{"compound": "LiScSeS", "space_group": "No. 160", "method": "ML-r2SCAN", "mh* (∥ c) [m_e]": 1.81}
{"compound": "Ta3WNb4", "space_group": "No. 47", "method": "ML-r2SCAN", "Fermi velocity vF (rms) [×10⁵ m/s]": 5.67}
{"compound": "NASICON-type SrZr4(PO4)6(01-12) surface", "method": "ML-r2SCAN", "mean in-plane tensile surface stress [N/m]": 0.56}
{"compound": "Dy2Mg7Zn2In", "space_group": "I4/mmm", "method": "ML-r2SCAN", "minimum plasma frequency [eV]": 2.95}
{"compound": "Co2(TeO3)Cl2", "space_group": "No. 62", "method": "ML-r²SCAN+U", "Curie-Weiss temperature θCW [K]": -16}
{"compound": "CrInRe4O16", "space_group": "No. 160", "method": "ML-r2SCAN", "modulus of elasticity [GPa]": 44.5}
{"compound": "Cd3Cr2Ti3O12", "space_group": "No. 230", "method": "ML-r²SCAN+U shifted to the HSE06 gap", "νd": 29.3}
{"compound": "Ca3MnN3", "space_group": "Cmcm", "system": "at 300 K", "method": "ML-r2SCAN", "cutoff frequency for 50% of the phonon heat transport [cm⁻¹]": 84.3}